At the ML-r2SCAN+rVV10 level, glassy La₀.₇₄Hf₀.₂₆O₁.₃₃N₀.₂ (remark: a learned potential made the glass) shows a formation energy of -3.42 eV/atom.

According to ML-r2SCAN+rVV10, glassy Al₂O₃-ZnO (molar ratio 69.5:30.5) (remark: a learned potential made the glass) has a formation energy of -2.98 eV/atom.

According to ML-r2SCAN, melt-quenched amorphous Co₈₄Pt₁₁Si₅ (remark: a learned potential made the glass) has a formation energy of 0.03 eV/atom.

According to ML-r2SCAN, melt-quenched amorphous Fe₆₃Co₃₁Zr₆ (remark: a learned potential made the glass) has a formation energy of 0.04 eV/atom.

According to ML-r2SCAN+rVV10, glassy H₂₁N₁₄Si₆₅ (2.060 g/cm3) (remark: a learned potential made the glass) has a formation energy of -0.06 eV/atom.

At the ML-r2SCAN+rVV10 level, amorphous As38Sb7Te25Se30 (remark: a learned potential made the glass) shows a formation energy of 0.03 eV/atom.

At the ML-r2SCAN+rVV10 level, glassy P₂O₅-WO₃-Lu₂O₃ (molar ratio 73.6:18.2:8.2) (remark: a learned potential made the glass) shows a formation energy of -2.40 eV/atom.

According to ML-r2SCAN+rVV10, glassy ZrO₂–Al₂O₃–TiO₂ (77.4 mol% ZrO₂, 7.5 mol% Al₂O₃, 15.1 mol% TiO₂) (remark: a learned potential made the glass) has a formation energy of -3.57 eV/atom.

At the ML-r2SCAN+rVV10 level, amorphous Ta44Hf42Y14 oxide (remark: a learned potential made the glass) shows a formation energy of -3.44 eV/atom.

According to ML-r2SCAN+rVV10, amorphous Zn45Ga27Ge28 oxide (remark: a learned potential made the glass) has a formation energy of -1.75 eV/atom.

According to ML-r2SCAN+rVV10, glassy P₂O₅–HfO₂–SiO₂ (35.1 mol% P₂O₅, 48.6 mol% HfO₂, 16.2 mol% SiO₂) (remark: a learned potential made the glass) has a formation energy of -2.93 eV/atom.

According to ML-r2SCAN+rVV10, glassy S₇₇P₁₃Ge₁₀ (remark: a learned potential made the glass) has a formation energy of -0.12 eV/atom.